Surrogate-model predictions

## tetragonal InGaAs2(100) [zincblende (110)] with a tetragonal SrGa4(112) overlayer
estimated r2SCAN+rVV10 results
remark: this method failed a lab check: work of separation
work of separation W_sep: 1.13 J m-2

## rhombohedral gallium borate (10-11) with a cubic HfRu(110) overlayer
estimated r2SCAN+rVV10 results
remark: this method failed a lab check: work of separation
work of separation W_sep: 2.51 J m-2

## orthorhombic dicalcium silicide (001) with a cubic ZrIr3(100) overlayer
estimated r2SCAN+rVV10 results
remark: this method failed a lab check: work of separation
work of separation W_sep: 3.71 J m-2

## I4/mcm CoSn2(110) on Fm-3m Mg2Ge(110)
estimated r2SCAN+rVV10 results
remark: this method failed a lab check: work of separation
work of separation W_sep: 1.45 J m-2